Machine-learning estimates

With ML-r2SCAN meta-GGA, we obtain for (HfO$_{2}$)$_{0.72}$(PbO)$_{0.28}$ glass (remark: a learned potential made the glass) a static relative permittivity of 20.7.

Calculations on Ge$_{13}$As$_{16}$Sb$_{12}$Se$_{59}$ glass (at.%) with ML-r2SCAN meta-GGA (remark: a learned potential made the glass) yield a static relative permittivity of 12.5.

Calculations on (ZrO$_{2}$)$_{0.416}$(Y$_{2}$O$_{3}$)$_{0.156}$(HfO$_{2}$)$_{0.254}$(SiO$_{2}$)$_{0.173}$ glass with ML-r2SCAN meta-GGA (remark: a learned potential made the glass) yield a static relative permittivity of 18.1.

With ML-r2SCAN meta-GGA, we obtain for amorphous Hf73Al27 oxynitride with 11% N (remark: a learned potential made the glass) a static relative permittivity of 17.7.

Calculations on amorphous Si75Y13Al12 oxide with ML-r2SCAN meta-GGA (remark: a learned potential made the glass) yield a static relative permittivity of 5.55.

Calculations on Ti$_{0.83}$La$_{0.17}$O$_{0.766}$N$_{0.766}$ glass with ML-r2SCAN meta-GGA (remark: a learned potential made the glass) yield a static relative permittivity of 34.6.

Calculations on amorphous Sn41Se30Sc17In12 oxide with ML-r2SCAN meta-GGA (remark: a learned potential made the glass) yield a static relative permittivity of 13.1.

With ML-r2SCAN meta-GGA, we obtain for amorphous In34Ba25Se41 (remark: a learned potential made the glass) a static relative permittivity of 19.8.

With ML-r2SCAN meta-GGA, we obtain for amorphous Si62B25Zn13 oxide (remark: a learned potential made the glass) a static relative permittivity of 4.42.

Calculations on amorphous Al45Y34Si21 oxide with ML-r2SCAN meta-GGA (remark: a learned potential made the glass) yield a static relative permittivity of 10.6.

Calculations on In$_{2}$O$_{3}$–Ga$_{2}$O$_{3}$–ZnO glass (71.8 mol% In$_{2}$O$_{3}$, 10 mol% Ga$_{2}$O$_{3}$, 18.2 mol% ZnO) with ML-r2SCAN meta-GGA (remark: a learned potential made the glass) yield a static relative permittivity of 15.5.

Calculations on Hf$_{0.75}$Mg$_{0.25}$O$_{0.7}$N$_{0.7}$ glass with ML-r2SCAN meta-GGA (remark: a learned potential made the glass) yield a static relative permittivity of 22.1.

Calculations on (SiO$_{2}$)$_{0.856}$(GeO$_{2}$)$_{0.113}$(K$_{2}$O)$_{0.031}$ glass with ML-r2SCAN meta-GGA (remark: a learned potential made the glass) yield a static relative permittivity of 4.36.

With ML-r2SCAN meta-GGA, we obtain for Si$_{0.5}$Ga$_{0.4}$Hf$_{0.1}$O$_{1.075}$N$_{0.483}$ glass (remark: a learned potential made the glass) a static relative permittivity of 9.3.

With ML-r2SCAN meta-GGA, we obtain for (SrO)$_{0.592}$(Nb$_{2}$O$_{5}$)$_{0.117}$(ZrO$_{2}$)$_{0.168}$(TiO$_{2}$)$_{0.123}$ glass (remark: a learned potential made the glass) a static relative permittivity of 16.0.

Calculations on melt-quenched amorphous Nb0.56Ti0.21W0.17Si0.06O2.45 with ML-r2SCAN meta-GGA (remark: a learned potential made the glass) yield a static relative permittivity of 19.1.

With ML-r2SCAN meta-GGA, we obtain for amorphous Si87Ta13 oxynitride with 35% N (remark: a learned potential made the glass) a static relative permittivity of 6.78.

Calculations on amorphous B33Si31La23Sr13 oxide with ML-r2SCAN meta-GGA (remark: a learned potential made the glass) yield a static relative permittivity of 9.8.

With ML-r2SCAN meta-GGA, we obtain for (HfO$_{2}$)$_{0.93}$(La$_{2}$O$_{3}$)$_{0.07}$ glass (remark: a learned potential made the glass) a static relative permittivity of 20.0.

With ML-r2SCAN meta-GGA, we obtain for Si$_{0.7}$B$_{0.14}$Y$_{0.09}$Al$_{0.07}$O$_{0.925}$N$_{0.617}$ glass (remark: a learned potential made the glass) a static relative permittivity of 6.95.

Calculations on melt-quenched amorphous Al0.5Zn0.21Sn0.16Ga0.13O1.48 with ML-r2SCAN meta-GGA (remark: a learned potential made the glass) yield a static relative permittivity of 10.8.

With ML-r2SCAN meta-GGA, we obtain for SrO glass (remark: a learned potential made the glass) a static relative permittivity of 13.7.

Calculations on (HfO$_{2}$)$_{0.469}$(Al$_{2}$O$_{3}$)$_{0.214}$(Nb$_{2}$O$_{5}$)$_{0.166}$(SiO$_{2}$)$_{0.152}$ glass with ML-r2SCAN meta-GGA (remark: a learned potential made the glass) yield a static relative permittivity of 14.1.

Calculations on amorphous Al58Se42 with ML-r2SCAN meta-GGA (remark: a learned potential made the glass) yield a static relative permittivity of 10.4.